Machine-learning estimates, not calculations

| Crystal | Method | Work of separation [J/m²] |
|---|---|---|
| InF3(01-12) [R-3c] on top of Ta3N5(001) [Cmcm] | ML-estimated r2SCAN+rVV10 | 1.2 |
| MgTe(11-20) [P6_3mc] on top of BiI3(01-12) [R-3] | ML-estimated r2SCAN+rVV10 | 0.4 |